# Learned estimates of DFT results for real and hypothetical materials (not calculations)

At the ML-DFT (r2SCAN) level, the (101̄1) Be₅CN₂ surface [R3̄m, no. 166] shows an ionization potential of 3.58 eV.